sodium strontium calcium antimonide (Na$_{2}$SrCaSb$_{2}$) (P$\bar{6}$2m, no. 189) by ML-r2SCAN+rVV10 => longitudinal sound speed 4.1 km/s
GdSn2 (P-1) by ML-r²SCAN => hydrostatic bulk modulus 57 GPa
TlAsO$_{3}$ (P2$_{1}$/c, no. 14) by ML-r2SCAN and r2SCAN+rVV10 => highest polar longitudinal frequency 934 cm-1
Nb$_{3}$AuBi intermetallic (P2$_{1}$/m, no. 11) by ML-r²SCAN => lowest plasma frequency 2.2 eV
sodium beryllium hydride (Na$_{2}$BeH$_{4}$) (Pnma, no. 62), (110) slab, from the bulk band edges by ML-r²SCAN => electron affinity 0.6 eV
Mg3IrO6 (P21/c) by ML-r2SCAN and PBEsol+U => electronic polarisability 17 Å³ per formula unit
C17H19IN2O (P-1) by ML-r2SCAN+rVV10 shifted to the HSE06 gap => estimated onset above band gap 0.05 eV
Ra2CuNiAs4O14 (P-1) by ML-r2SCAN+U => formation energy with spin-orbit coupling -1.8 eV/atom